{"formula": "Na(110) on an YF3(010) substrate", "xc": "ML-r²SCAN+rVV10 with HSE06 band edges", "φ_Bn [eV]": 2.13}
{"formula": "FeAlSnO6", "sg": "P-421m", "xc": "ML-r²SCAN+U+rVV10", "formation energy [eV per atom]": -1.95}
{"formula": "Y6C3N2", "sg": "C2/m", "xc": "ML-r²SCAN+rVV10", "estimated E_gap [eV]": 0.00}
{"formula": "TiPt3/H-terminated diamond(001) interface", "xc": "ML-r²SCAN", "interfacial energy [J/m2]": 2.00}
{"formula": "tetragonal GeO2(100)/RuTe2(100) interface", "xc": "ML-r²SCAN+rVV10 with HSE06 band edges", "VBO (GeO2 − RuTe2) [eV]": -2.69}
{"formula": "tetragonal barium indium tantalate", "sg": "I4/m, no. 87", "case": "O vacancy defect (Vac_O)", "xc": "ML-DD-RSH-CAM", "remark": "further charges may be stable", "donor level (+1/0) above E_v [eV]": 3.94}
{"formula": "RbKBeCl4", "sg": "P21/m", "xc": "ML-HSE", "estimated E_gap [eV]": 6.91}
{"formula": "monoclinic GdICl2", "sg": "C2/m, no. 12", "xc": "ML-HSE", "estimated E_gap [eV]": 4.43}
{"formula": "monoclinic La2Pt2Au3", "sg": "C2/m, no. 12", "xc": "ML-r²SCAN", "unscreened plasma frequency [eV]": 3.71}
{"formula": "orthorhombic Y3Ir2Zn9", "sg": "Immm, no. 71", "xc": "ML-r²SCAN", "unscreened plasma frequency [eV]": 3.59}
{"formula": "Nb3Mo3Al2", "sg": "R32", "xc": "ML-r²SCAN", "formation energy [eV per atom]": -0.25}
{"formula": "tetragonal Tb2MgC2", "sg": "I4/mmm, no. 139", "xc": "ML-r²SCAN", "shear modulus G [GPa]": 57}